Properties predicted by machine learning for known or invented materials.

[ML-r²SCAN+U] Ba3CoRhO6 (C2/c), evaluated at temperature T = 300 K: median lifetime of the phonons responsible for heat conduction = 6.3 ps
[ML-r²SCAN+rVV10] AgAsSe (Pnma), evaluated at temperature T = 300 K: median lifetime of the phonons responsible for heat conduction = 4.6 ps